Machine-learning estimates, not calculations

1. Pm-3m YbHg(100) on Pa-3 RuS2(100): ML-estimated r2SCAN+rVV10 (remark: this method failed a lab check: work of separation) work of separation 2.41 J/m²
2. film of Ta2Si(112) on Y2C(10-14): ML-estimated r2SCAN+rVV10 work of separation 2.55 J/m²
3. film of SiO2(001) [I-42d] on NaYS2(10-14): ML-estimated r2SCAN+rVV10 work of separation 1.23 J/m²
4. film of HfB12(100) on hexagonal Co(0001): ML-estimated r2SCAN+rVV10 work of separation 4.76 J/m²
5. film of MnPt(101) on WS2(0001): ML-estimated r2SCAN+rVV10 (remark: this method failed a lab check: work of separation) work of separation 0.78 J/m²
6. film of SrHCl(001) on RbLuSe2(11-20): ML-estimated r2SCAN+rVV10 work of separation 0.3 J/m²
7. Imma BaAg2(011) on P63/mmc PdTe(10-10): ML-estimated r2SCAN+rVV10 work of separation 1.47 J/m²
8. Sb(0001)/TaN(110) (rock salt structure) interface: ML-estimated r2SCAN+rVV10 (remark: this method has passed no lab check, and failed one on pairs that react) work of separation 1.54 J/m²
9. Cd(0001) on N-ended Ti3AlN(001) (antiperovskite structure): ML-estimated r2SCAN+rVV10 (remark: this method has passed no lab check, and failed one on pairs that react) work of separation 1.47 J/m²
10. film of Y3Ge5(001) on TaN(10-10) [P-6m2]: ML-estimated r2SCAN+rVV10 work of separation 1.42 J/m²
11. film of V3B4(001) on cubic GaN(100): ML-estimated r2SCAN+rVV10 (remark: this method failed a lab check: work of separation) work of separation 4.72 J/m²
12. film of KCl(100) on KHgF3(100): ML-estimated r2SCAN+rVV10 work of separation 0.9 J/m²
13. film of Th(111) on ScS(100): ML-estimated r2SCAN+rVV10 work of separation 1.41 J/m²
14. Ca(111)/Mo2C(101) (ζ-Fe2N structure) interface: ML-estimated r2SCAN+rVV10 (remark: this method has passed no lab check, and failed one on pairs that react) work of separation 2.43 J/m²
15. film of AuZn(110) on Ni2Si(100): ML-estimated r2SCAN+rVV10 work of separation 3.01 J/m²
16. film of cubic ZnS(111)B on In2Ge2O7(010): ML-estimated r2SCAN+rVV10 work of separation 1.51 J/m²
17. film of ZrMo2(111) on AuSn4(010): ML-estimated r2SCAN+rVV10 work of separation 3.51 J/m²
18. film of BaNb2O6(001) on RbF(100): ML-estimated r2SCAN+rVV10 work of separation 1.19 J/m²
19. film of La2BiO2(101) on Al(110): ML-estimated r2SCAN+rVV10 work of separation 1.4 J/m²
20. P-3m1 CaMg2As2(0001) on R-3m RbSmSe2(0001): ML-estimated r2SCAN+rVV10 work of separation 0.26 J/m²
21. Pnma YFeO3(100) on Pm-3m K3OI(100): ML-estimated r2SCAN+rVV10 work of separation 1.53 J/m²
22. film of Pd2B(010) on fcc Co(111): ML-estimated r2SCAN+rVV10 work of separation 3.22 J/m²
23. Cu(111)/O-ended PtCoO2(0001) (delafossite structure) interface: ML-estimated r2SCAN+rVV10 (remark: this method has passed no lab check, and failed one on pairs that react) work of separation 2.96 J/m²
24. film of Ni2Si(100) on NbTe4(110): ML-estimated r2SCAN+rVV10 work of separation 1.74 J/m²
25. Pm-3m NbRh3(110) on P-4m2 AlGaAs2(100) [zincblende (110)]: ML-estimated r2SCAN+rVV10 (remark: this method failed a lab check: work of separation) work of separation 3.54 J/m²
26. film of YAg(110) on CuInTe2(110): ML-estimated r2SCAN+rVV10 (remark: this method failed a lab check: work of separation) work of separation 1.66 J/m²
27. I4/mmm Gd2BiO2(001) on C2/c Ta6S(001): ML-estimated r2SCAN+rVV10 work of separation 3.09 J/m²
28. film of Cu2ZnGeS4(110) on LiC(011): ML-estimated r2SCAN+rVV10 work of separation 0.85 J/m²
29. film of LaTaO4(001) on BaF2(111): ML-estimated r2SCAN+rVV10 work of separation 0.9 J/m²
30. film of YGe(111) on trigonal La2O3(0001): ML-estimated r2SCAN+rVV10 (remark: this method failed a lab check: work of separation) work of separation 1.34 J/m²
31. film of monoclinic HfO2(10-1) on Ag3AsS4(010): ML-estimated r2SCAN+rVV10 work of separation 0.62 J/m²
32. film of NiAl(110) on Nb3Se4(10-10): ML-estimated r2SCAN+rVV10 work of separation 1.42 J/m²